Estimates for ideal, clean interfaces

ML-predicted r²SCAN+rVV10 run on disilicon dinitride oxide (110)–rhenium (0001) interface (remark: this method failed its lab check) finished: separation work = 2.28 J m-2
ML-predicted r²SCAN+rVV10 run on cubic lanthanum tristannide (100)/tetragonal calcium hydride chloride (001) stack (remark: this method failed a lab check: work of separation) finished: ideal work of separation (W_sep) = 0.31 J m-2
ML-predicted r²SCAN+rVV10 run on hexagonal lanthanum (0001)/hexagonal sodium phosphide (0001) stack (remark: this method failed a lab check: work of separation) finished: ideal work of separation (W_sep) = 0.88 J m-2
ML-predicted r²SCAN+rVV10 run on cubic Laves phase MgCu2 (100)/hexagonal ruthenium (0001) stack finished: ideal work of separation (W_sep) = 3.53 J m-2
ML-predicted r²SCAN+rVV10 run on Fd-3m C(100) on R-3c InF3(10-14) finished: ideal work of separation (W_sep) = 1.59 J m-2
ML-predicted r²SCAN+rVV10 run on orthorhombic ruthenium diphosphide (010)/tetragonal copper indium diselenide (103) stack finished: ideal work of separation (W_sep) = 1.22 J m-2
ML-predicted r²SCAN+rVV10 run on Pnma Na2S5(110) on F-43m ZnSe(110) finished: ideal work of separation (W_sep) = 0.35 J m-2
ML-predicted r²SCAN+rVV10 run on full-Heusler Co2FeAl (110)/orthorhombic yttrium monosilicide (001) stack finished: ideal work of separation (W_sep) = 2.68 J m-2
ML-predicted r²SCAN+rVV10 run on orthorhombic zinc silicon nitride (010)/monoclinic tantalum oxynitride (100) stack finished: ideal work of separation (W_sep) = 2.97 J m-2
ML-predicted r²SCAN+rVV10 run on body-centered cubic tantalum (100)/tetragonal Ba4As2O (001) stack (remark: this method failed a lab check: work of separation) finished: ideal work of separation (W_sep) = 1.35 J m-2
ML-predicted r²SCAN+rVV10 run on cubic LaRu2 (110)/hexagonal molybdenum phosphide (0001) stack finished: ideal work of separation (W_sep) = 4.47 J m-2
ML-predicted r²SCAN+rVV10 run on tetragonal barium titanate (100)/chalcopyrite CaGeN2 (001) stack finished: ideal work of separation (W_sep) = 2.19 J m-2
ML-predicted r²SCAN+rVV10 run on β-silicon nitride-type silicon nitride (0001)–beryllium (0001) interface (remark: this method failed its lab check) finished: separation work = 1.29 J m-2
ML-predicted r²SCAN+rVV10 run on monoclinic Nb2Se (100)/tetragonal zinc fluoride (110) stack (remark: this method failed a lab check: work of separation) finished: ideal work of separation (W_sep) = 0.92 J m-2
ML-predicted r²SCAN+rVV10 run on cubic iron (110)/double perovskite tricalcium tungstate (010) stack (remark: this method failed a lab check: work of separation) finished: ideal work of separation (W_sep) = 1.77 J m-2
ML-predicted r²SCAN+rVV10 run on P4/mmm BaNb7O9(001) on Cmcm CaAg(001) finished: ideal work of separation (W_sep) = 1.55 J m-2
ML-predicted r²SCAN+rVV10 run on I41/amd Mo2N(001) on R-3m LiPb(10-11) finished: ideal work of separation (W_sep) = 1.98 J m-2
ML-predicted r²SCAN+rVV10 run on P63/mmc Re(0001) on P4132 Nb3Al2C(100) finished: ideal work of separation (W_sep) = 4.63 J m-2
ML-predicted r²SCAN+rVV10 run on monoclinic molybdenum dioxide (100)/tetragonal tetrapalladium sulfide (110) stack finished: ideal work of separation (W_sep) = 1.75 J m-2
ML-predicted r²SCAN+rVV10 run on cubic aluminum arsenide (110)/tetragonal AgLaOS (001) stack finished: ideal work of separation (W_sep) = 1.03 J m-2
ML-predicted r²SCAN+rVV10 run on cubic copper(I) bromide (110)/tetragonal copper(I) sulfide (101) stack finished: ideal work of separation (W_sep) = 0.43 J m-2
ML-predicted r²SCAN+rVV10 run on fcc copper (111)/cubic lanthanum monotelluride (100) stack finished: ideal work of separation (W_sep) = 1.62 J m-2
ML-predicted r²SCAN+rVV10 run on hexagonal molybdenum mononitride (10-10)/tetragonal HfSiS (001) stack finished: ideal work of separation (W_sep) = 0.88 J m-2
ML-predicted r²SCAN+rVV10 run on face-centered cubic palladium (111)/cubic ZrMo2 (100) stack finished: ideal work of separation (W_sep) = 5 J m-2